Surrogate-model predictions

crystal; functional; work of separation [J/m²]
Fd3̄m ZrW₂(111)/P6/mmm NbAu₂(101̄0) stack; ML-predicted r2SCAN+rVV10; 5.72
I4/mmm WSi₂(001)/Pm3̄m Cu₃Au(100) stack; ML-predicted r2SCAN+rVV10; 3.83